These calculated values have been blurred a little, so none is exact.

Using approximate r2SCAN, we find that the free energy of segregation to grain boundaries for Rh in Ni at 850 K is about -0.17 eV.
The table lists the approximate r2SCAN free energy of segregation to grain boundaries for silver containing dissolved phosphorus at 550 kelvin as about -0.26 eV.
For the free energy of segregation to grain boundaries for copper containing dissolved zinc at 650 kelvin, the approximate r2SCAN value is 0.2 eV.
Modelling platinum containing dissolved carbon at 700 kelvin with approximate r2SCAN, one finds that the free energy of segregation to grain boundaries is -0.8 eV.
The free energy of segregation to grain boundaries for ruthenium containing dissolved tantalum at 850 kelvin, according to approximate r2SCAN, is about -0.30 eV.
In this work, the free energy of segregation to grain boundaries for Ir in hcp Co at 750 K at the approximate r2SCAN level is -0.1 eV.
The approximate r2SCAN free energy of segregation to grain boundaries for ruthenium containing dissolved strontium at 400 kelvin is about -0.95 eV.
Within the approximate r2SCAN approximation, the free energy of segregation to grain boundaries for Pd in Au at 750 K takes the value about -0.02 eV.
According to approximate r2SCAN, the free energy of segregation to grain boundaries for platinum containing dissolved carbon at 700 kelvin equals -0.21 eV.
Here the free energy of segregation to grain boundaries for Bi in Co at 850 K is given by approximate r2SCAN as -1.52 eV.
We report the approximate r2SCAN free energy of segregation to grain boundaries for cobalt containing dissolved lithium at 450 kelvin as about -0.49 eV.
Approximate r2SCAN | palladium containing dissolved zinc at 900 kelvin | free energy of segregation to grain boundaries | -0.1 eV
The approximate r2SCAN result for the free energy of segregation to grain boundaries of Li in hcp Co at 550 K is about -0.57 eV.
